# Output of a DFT surrogate for real and hypothetical materials

ML-r²SCAN predicts that Co4Ni2Ir3 intermetallic (C2/m) has a formation energy per atom including spin-orbit coupling of 0.04 eV per atom.

ML-r²SCAN predicts that Ca3Ag2Sn4 intermetallic (C2/m) has a formation energy per atom including spin-orbit coupling of -0.52 eV per atom.